Surrogate-model predictions

Formula, Symmetry, System, Theory, Remark, Result
cubic yttrium(III) oxide, Ia3̄, Coᵢ-Nᵢ, ML-predicted hybrid DFT (HSE06), shallow levels aren't counted, (2+/+) double donor level above the valence band 2.1 eV
monoclinic gallia, -, Ag_Ga-N_O, ML-predicted hybrid DFT (HSE06), shallow levels aren't counted, (+/0) donor level above the valence band 2.12 eV
4H-carborundum, P6₃mc, H_Si-Zn_C, ML-predicted hybrid DFT (HSE06), shallow levels aren't counted, (2-/3-) triple acceptor level above the valence band 2.52 eV
gallium(III) arsenide, -, O_As-Se_As, surrogate hybrid DFT (HSE06), shallow levels aren't counted, (2+/0) transition level above the valence band 0.54 eV
aluminium nitride, -, Cd_Al-Mn_Al, surrogate hybrid DFT (HSE06), shallow levels aren't counted, (+/0) donor level above the valence band 1.11 eV
zircon-type ZrSiO₄, -, Ga_Si-Na_Si, ML-estimated hybrid DFT (HSE06), shallow levels aren't counted, (+/0) donor level above the valence band 0.79 eV
ferroelectric orthorhombic hafnium dioxide, -, Ta_Hf-Cᵢ, surrogate hybrid DFT (HSE06), shallow levels aren't counted, (3+/+) transition level above the valence band 2.96 eV
baddeleyite (zirconium oxide), -, Li_Zr-Mg_Zr, estimated hybrid DFT (HSE06), shallow levels aren't counted, (-/3-) transition level above the valence band 1.73 eV
2H-tungsten(IV) selenide, -, C_W-Re_W, surrogate hybrid DFT (HSE06), shallow levels aren't counted, (0/-) acceptor level above the valence band 0.61 eV
gallium(III) antimonide, -, Be_Ga-Clᵢ, surrogate hybrid DFT (HSE06), shallow levels aren't counted, (-/2-) double acceptor level above the valence band 0.67 eV
CuAu-I ordered In₀.₅Ga₀.₅As, P4̄m2, "Mn_Ga-Zn_Ga, ordered mixed crystal", surrogate hybrid DFT (HSE06), shallow levels aren't counted, (0/-) acceptor level above the valence band 0.07 eV
elemental silicon, -, Liᵢ-Liᵢ, ML-estimated hybrid DFT (HSE06), shallow levels aren't counted, (2+/0) transition level above the valence band 0.96 eV
corundum (aluminium oxide), -, Be_Al-Ge_Al, surrogate hybrid DFT (HSE06), shallow levels aren't counted, (+/0) donor level above the valence band 0.7 eV
wurtzite ZnO, P63mc, F on O's site next to N on O's site, ML-predicted hybrid DFT (HSE06), shallow levels aren't counted, (4+/+) transition level above the valence band 0.04 eV
germanium, -, F_Ge-Hᵢ, estimated hybrid DFT (HSE06), shallow levels aren't counted, (2+/0) transition level above the valence band 0.3 eV
ordered Hf₀.₅Zr₀.₅O₂, Pc, "Na_Zr-Sr_Zr, ordered mixed crystal", estimated hybrid DFT (HSE06), shallow levels aren't counted, (0/-) acceptor level above the valence band 0.92 eV
2H-molybdenum(IV) sulfide, P6₃/mmc, Y_Mo-Naᵢ, ML-hybrid DFT (HSE06), shallow levels aren't counted, (0/-) acceptor level above the valence band 0.34 eV
low quartz (silicon dioxide), -, B_Si-P_O, ML-predicted hybrid DFT (HSE06), shallow levels aren't counted, (+/0) donor level above the valence band 2.79 eV
2H-tungsten disulphide, P6₃/mmc, Re_W-Se_S, surrogate hybrid DFT (HSE06), shallow levels aren't counted, (+/0) donor level above the valence band 1.02 eV
disilicon dinitride oxide, Cmc2₁, Fe_Si-Ge_Si, ML-hybrid DFT (HSE06), shallow levels aren't counted, (-/2-) double acceptor level above the valence band 4.6 eV
zinc(II) selenide, -, Fe_Zn-Cᵢ, ML-predicted hybrid DFT (HSE06), shallow levels aren't counted, (2+/+) double donor level above the valence band 0.45 eV
anatase TiO2, I41/amd, F on O's site next to interstitial Fe, estimated hybrid DFT (HSE06), shallow levels aren't counted, (4+/3+) transition level above the valence band 1.49 eV
h-BN, P63/mmc, interstitial C next to interstitial Fe, estimated hybrid DFT (HSE06), shallow levels aren't counted, (0/-) acceptor level above the valence band 3.9 eV
c-indium sesquioxide, -, Va_O-Niᵢ, ML-predicted hybrid DFT (HSE06), shallow levels aren't counted, (+/0) donor level above the valence band 2.52 eV
cubic calcium difluoride, -, Sc_Ca-Sc_Ca, estimated hybrid DFT (HSE06), shallow levels aren't counted, (2+/+) double donor level above the valence band 7.53 eV
beta-Si3N4, P63/m, Fe on Si's site next to Ge on Si's site, ML-estimated hybrid DFT (HSE06), shallow levels aren't counted, (+/0) donor level above the valence band 0.27 eV
rutile stannic oxide, P4₂/mnm, B_Sn-Va_O, ML-hybrid DFT (HSE06), shallow levels aren't counted, (2+/+) double donor level above the valence band 0.29 eV
zincblende Si₀.₅Ge₀.₅, -, "B_Si-Siᵢ, ordered mixed crystal", surrogate hybrid DFT (HSE06), shallow levels aren't counted, (+/-) transition level above the valence band 0.85 eV
magnesia, -, La_Mg-Na_Mg, surrogate hybrid DFT (HSE06), shallow levels aren't counted, (+/0) donor level above the valence band 0.02 eV
gallium(III) nitride, -, Nb_Ga-Liᵢ, ML-estimated hybrid DFT (HSE06), shallow levels aren't counted, (3+/2+) triple donor level above the valence band 1.61 eV
zincblende zinc(II) sulfide, -, Mn_Zn-Zn_S, ML-estimated hybrid DFT (HSE06), shallow levels aren't counted, (3+/2+) triple donor level above the valence band 0.4 eV
ceria (CeO₂), -, Ce interstitial adjacent to Ce-site Mn, surrogate hybrid DFT (HSE06), shallow levels aren't counted, (+/0) donor level above the valence band 2.82 eV